Estimates, from a fitted model

# ML-estimated band gap [eV]
Na3Sb2I9 is 2.03
Al0.62In0.38As0.75Sb0.25 is 1.48
Fm-3m NaCl0.85I0.15 is 7.14
ClLa2O9P2 is 6.80
Cmcm KLaSe3Cd is 2.61
ZnCu2Br4 is 3.44
LiH2IO3 is 3.82
Tl3V1.5P3.5O14 is 2.34
AgGa0.8In0.2Se2 is 1.66
silver yttrium chloride AgYCl4 is 4.77
Ga4FeSnPO11 is 3.01
Co8H5N6O26 is 3.32
thallium zinc iodide TlZnI3 is 3.21
rhodium bromide RhBr3 (C2/m, no. 12) is 1.55
TlBiAs2S6 is 1.56
potassium barium praseodymium telluride KBaPrTe3 (Pnma, no. 62) is 2.21
thallium zinc tin telluride Tl2ZnSnTe4 is 0.68
Ce2Tl2As2S9 is 1.94
strontium thallium selenide SrTl4Se3 (P4/ncc, no. 130) is 1.01
RbYb0.2Sc0.8P4O12 is 6.28
potassium gallium nitride K3GaN2 is 1.56
SrCa0.92Zn0.08LaSbO6 is 4.13
Te0.1Ge0.9Se is 1.30
CsSr1.8Cu0.2Ta3O10 is 3.07